Calculated results with some random noise added

[approximate HSE06] cubic BAs (space group F-43m), C on As's site next to C on As's site: pair binding energy at total charge -2 = -0.95 eV
[approximate HSE06] MoS2, Si interstitial carrying total charge 0, bulk 2H: hopping barrier for long-range diffusion (within the (0 0 1) plane) = 0.26 eV